Machine-learning estimates, not calculations

2H-tungsten(IV) sulfide, Se(S)-H(i)
functional: ML-predicted DFT-HSE06
binding energy of the complex for (Se(S)–H(i))^1+ formed from Se(S)^0 + H(i)^1+ (positive means attraction): 0.12 eV

cubic diindium trioxide, Ta(In)-Ta(In)
functional: ML-DFT-HSE06
binding energy of the complex for Fermi level at the host's own trapped hole's level (positive means attraction): -1.13 eV

hexagonal lanthanum sesquioxide (space group P-3m1, #164), C(O)-F(i)
functional: ML-predicted DFT-HSE06
binding energy of the complex for (C(O)–F(i))^5+ formed from C(O)^6+ + F(i)^1- (positive means attraction): 1.5 eV

HfZrO4 (space group Pc), Ca on Hf's site next to a vacancy of Hf, an ordered alloy
functional: ML-predicted DFT-HSE06
binding energy of the complex for Fermi level in the middle of the gap (positive means attraction): -0.9 eV